Crystal & Symmetry & Case & Functional & Surface formation energy [J m-2] \\
\hline
PdCaSr2 & Cmcm, orthorhombic & (111) face & ML-r²SCAN & 0.45 \\
Rb4Mn14Se14S7 & R3 & (3-1-27) surface & ML-r²SCAN & 0.32 \\